Machine-learning estimates, not calculations

Task: estimate the ML-r2SCAN+rVV10 result for ThCl4(001) grown on TiNiSn(100).
Answer: work of separation 0.81 J/m2

Task: estimate the ML-r2SCAN+rVV10 result for RhTe(10-10) grown on Mo3Al2C(100).
Answer: work of separation 2.18 J/m2

Task: estimate the ML-r2SCAN+rVV10 result for NiSi2(110) grown on Ca(110).
Answer: work of separation 2.78 J/m2

Task: estimate the ML-r2SCAN+rVV10 result for NiGe(001) grown on LaGa2(10-12).
Answer: work of separation 2.2 J/m2

Q: What does ML-r2SCAN+rVV10 give for PtAl(111) grown on CaMg2N2(0001) (remark: this method failed a lab check: work of separation)?
A: The work of separation is 2.06 J/m2.

Q: What does ML-r2SCAN+rVV10 give for I4/mcm Hf2Ge(112) on P-3m1 CaMg2Sb2(0001) (remark: this method failed a lab check: work of separation)?
A: The work of separation is 1.6 J/m2.

Q: What does ML-r2SCAN+rVV10 give for Fm-3m Th(100) on P6/mmm ScB2(11-20)?
A: The work of separation is 3.36 J/m2.

Q: What does ML-r2SCAN+rVV10 give for TaN(10-10) [P-6m2] grown on PbF2(111) (remark: this method failed a lab check: work of separation)?
A: The work of separation is 0.78 J/m2.

Q: What does ML-r2SCAN+rVV10 give for TaTe2(20-1) grown on PbO(100) (remark: this method failed a lab check: work of separation)?
A: The work of separation is 0.33 J/m2.

Task: estimate the ML-r2SCAN+rVV10 result for TiSe(10-10) grown on α-W(110).
Answer: work of separation 2.94 J/m2

Task: estimate the ML-r2SCAN+rVV10 result for Dy2O2Te(101) grown on ZrSe2(0001).
Answer: work of separation 0.54 J/m2

Task: estimate the ML-r2SCAN+rVV10 result for NbIr(110) grown on Sr3As4(010) (remark: this method failed a lab check: work of separation).
Answer: work of separation 2.2 J/m2